Surrogate-model predictions

Within estimated r2SCAN+rVV10, trigonal TiTe₂(0001) on an anti-ThCr2Si2-type Gd₂BiO₂(001) substrate is found to have a work per unit area to separate the interface into two free surfaces of 1.8 J m-2.

Within estimated r2SCAN+rVV10, Pm-3m LaSn3(110) on Fm-3m ZrN(100) is found to have a work per unit area to separate the interface into two free surfaces of 1.5 J m-2.

I-43m Li3NbO4(100) on Ima2 Sr2In2O5(100) was studied in estimated r2SCAN+rVV10, where its work per unit area to separate the interface into two free surfaces equals 1.1 J m-2.

Within estimated r2SCAN+rVV10, tetragonal Ti₃Ge(110) on a cubic TbHg(111) substrate is found to have a work per unit area to separate the interface into two free surfaces of 2.7 J m-2.